Task: estimate the ML-r²SCAN result for ordered Ba₀.₂₅Ca₀.₇₅Mg (001) [P4/mmm].
Answer: surface formation energy 0.55 J/m2

Task: estimate the ML-G0W0 with spin-orbit coupling result for Y₂ScInS₆ [R3].
Answer: predicted bandgap 3.11 eV